Compound & Functional & Remark & W$_{sep}$ [J m⁻²] \\
\hline
bilayer Nb$_{4}$Ti$_{2}$PdSe$_{12}$ & ML-r2SCAN+rVV10 & this method failed a lab check & 0.359 \\
bilayer NaCr2O2Cl6 & ML-r2SCAN+rVV10 & this method failed a lab check & 0.232 \\
bilayer In$_{2}$Se$_{5}$ & ML-r2SCAN+rVV10 & this method failed a lab check & 0.317 \\
bilayer VRhTe$_{4}$ & ML-r2SCAN+rVV10 & this method failed a lab check & 0.417 \\
bilayer IrNiTe$_{4}$ & ML-r2SCAN+rVV10 & this method failed a lab check & 0.747 \\
bilayer AlGeS$_{3}$ & ML-r2SCAN+rVV10 & this method failed a lab check & 0.250 \\
bilayer Pd$_{3}$Pb$_{2}$Te$_{2}$ & ML-r2SCAN+rVV10 & this method failed a lab check & 0.572 \\
bilayer SnF4 & ML-r2SCAN+rVV10 & this method failed a lab check & 0.472 \\
bilayer Zr$_{2}$SnTe$_{2}$ & ML-r2SCAN+rVV10 & this method failed a lab check & 0.386 \\
bilayer PdSeI$_{2}$ & ML-r2SCAN+rVV10 & this method failed a lab check & 0.291 \\
bilayer GeSe$_{2}$ & ML-r2SCAN+rVV10 & this method failed a lab check & 0.262 \\
bilayer GaGeI & ML-r2SCAN+rVV10 & this method failed a lab check & 0.226 \\
bilayer ScI$_{3}$ & ML-r2SCAN+rVV10 & this method failed a lab check & 0.188 \\
bilayer TaMn$_{2}$Te$_{3}$ & ML-r2SCAN+rVV10 & this method failed a lab check & 0.333 \\
bilayer CaMgBi$_{2}$Se$_{6}$ & ML-r2SCAN+rVV10 & this method failed a lab check & 0.325 \\
bilayer TeP$_{4}$N$_{2}$H$_{8}$O$_{4}$ & ML-r2SCAN+rVV10 & this method failed a lab check & 0.247 \\